Neural-network predictions for possibly hypothetical materials:

Calculations on BaPbTiO₄ (I-4m2) with ML-DFT-r2SCAN yield a total (electronic + ionic) dielectric constant of 37.0.

Calculations on SrBe₂(PO₄)₂ (R-3) with ML-DFT-HSE06 yield a total (electronic + ionic) dielectric constant of 9.5.

With ML-r²SCAN+rVV10, we obtain for RbErS₂ (10-11) (R-3m) a surface energy per unit area of 0.70 J/m2.

With ML-r²SCAN+rVV10, we obtain for Cs₄HfTe₄ (P4₂/nmc) a G-modulus of 4.43 GPa.